Approximate values: calculated results with some random noise added.

The entry for the interface of β-AlGaO<sub>3</sub> with β-(Al<sub>0.75</sub>Ga<sub>0.25</sub>)<sub>2</sub>O<sub>3</sub>, strained to β-Al<sub>1.5</sub>Ga<sub>0.5</sub>O<sub>3</sub> (001) records the approximate dielectric-dependent hybrid+SOC electron barrier from β-AlGaO<sub>3</sub> into β-Al<sub>1.5</sub>Ga<sub>0.5</sub>O<sub>3</sub> as 0.40 eV.
For the interface of β-(Al<sub>0.625</sub>Ga<sub>0.375</sub>)<sub>2</sub>O<sub>3</sub> with β-Al<sub>1.25</sub>In<sub>0.25</sub>Ga<sub>0.5</sub>O<sub>3</sub>, strained to β-Al<sub>1.25</sub>Ga<sub>0.75</sub>O<sub>3</sub> (001), the electron barrier from β-Al<sub>1.25</sub>Ga<sub>0.75</sub>O<sub>3</sub> into β-Al<sub>1.25</sub>In<sub>0.25</sub>Ga<sub>0.5</sub>O<sub>3</sub> expected from approximate dielectric-dependent hybrid+SOC is -0.43 eV.
Going by approximate HSE06+SOC, the electron barrier from In<sub>0.6875</sub>Ga<sub>0.3125</sub>Sb into In<sub>0.9375</sub>Ga<sub>0.0625</sub>Sb for the interface of InGaSb (68.75% In) with InGaSb (93.75% In), strained to In<sub>0.9375</sub>Ga<sub>0.0625</sub>Sb (001) (remark: a layer has next to no gap) should be 0.05 eV.
With the approximate HSE06+SOC functional, the electron barrier from In<sub>0.75</sub>Ga<sub>0.25</sub>As into GaSb for the interface of InGaAs (75% In) with GaSb, strained to GaSb (001) works out to about 0.79 eV.
For reference, the approximate HSE06+SOC electron barrier from Zn<sub>0.5625</sub>Cd<sub>0.4375</sub>S<sub>0.4375</sub>Se<sub>0.5625</sub> into ZnS<sub>0.25</sub>Se<sub>0.4375</sub>Te<sub>0.3125</sub> for the interface of Zn<sub>0.5625</sub>Cd<sub>0.4375</sub>S<sub>0.4375</sub>Se<sub>0.5625</sub> with ZnS<sub>0.25</sub>Se<sub>0.4375</sub>Te<sub>0.3125</sub>, strained to GaAs (001) is 0.49 eV.
Evaluating the electron barrier from Al<sub>0.6875</sub>Ga<sub>0.3125</sub>Sb into In<sub>0.5</sub>Ga<sub>0.5</sub>As<sub>0.25</sub>P<sub>0.3125</sub>Sb<sub>0.4375</sub> for the interface of AlGaSb (68.75% Al) with In<sub>0.5</sub>Ga<sub>0.5</sub>As<sub>0.25</sub>P<sub>0.3125</sub>Sb<sub>0.4375</sub>, strained to InAs (001) with approximate HSE06+SOC gives about -0.8 eV.
Within the approximate HSE06+SOC approximation, the electron barrier from In<sub>0.1875</sub>Al<sub>0.8125</sub>P into GaAs<sub>0.375</sub>P<sub>0.625</sub> for In0.1875Al0.8125P/GaAs0.375P0.625 on Al0.8125Ga0.1875P(001) takes the value 0.5 eV.
For In0.375Al0.5625Ga0.0625As/In0.4375Al0.5625As0.875P0.125 on InP(110), the electron barrier from In<sub>0.375</sub>Al<sub>0.5625</sub>Ga<sub>0.0625</sub>As into In<sub>0.4375</sub>Al<sub>0.5625</sub>As<sub>0.875</sub>P<sub>0.125</sub> at the approximate HSE06+SOC level of theory is about 0.15 eV.
The approximate HSE06+SOC data give the electron barrier from AlAs<sub>0.75</sub>P<sub>0.25</sub> into GaAs for the interface of AlAsP (25% P) with GaAs, strained to GaAs (001) as about 0.3 eV.
For the electron barrier from In<sub>0.0625</sub>Al<sub>0.875</sub>Ga<sub>0.0625</sub>As into Zn<sub>0.375</sub>Cd<sub>0.0625</sub>Mg<sub>0.5625</sub>S<sub>0.75</sub>Se<sub>0.125</sub>Te<sub>0.125</sub> for the interface of In<sub>0.0625</sub>Al<sub>0.875</sub>Ga<sub>0.0625</sub>As with Zn<sub>0.375</sub>Cd<sub>0.0625</sub>Mg<sub>0.5625</sub>S<sub>0.75</sub>Se<sub>0.125</sub>Te<sub>0.125</sub>, strained to Ge (110) (remark: this method failed a lab check: barrier for electrons), the approximate HSE06+SOC value is 0.1 eV.
Question: For Hg0.5625Cd0.0625Mg0.375Te/CdTe on CdTe(110), what is the electron barrier from Hg<sub>0.5625</sub>Cd<sub>0.0625</sub>Mg<sub>0.375</sub>Te into CdTe in approximate HSE06+SOC? Answer: about 0.5 eV.
Modelling the interface of In<sub>0.3125</sub>Al<sub>0.6875</sub>As<sub>0.5625</sub>P<sub>0.4375</sub> with InAlP (56.25% In), strained to GaAs (001) with approximate HSE06+SOC, one finds that the electron barrier from In<sub>0.3125</sub>Al<sub>0.6875</sub>As<sub>0.5625</sub>P<sub>0.4375</sub> into In<sub>0.5625</sub>Al<sub>0.4375</sub>P is about 0.16 eV.
With approximate HSE06+SOC, the electron barrier from CdTe into Hg<sub>0.375</sub>Cd<sub>0.625</sub>Te for the interface of CdTe with HgCdTe (37.5% Hg), strained to CdTe (001) is -0.2 eV.
The table lists the approximate HSE06+SOC electron barrier from GaAs into In<sub>0.25</sub>Ga<sub>0.75</sub>As for the interface of GaAs with InGaAs (25% In), strained to GaAs (001) as about -0.27 eV.
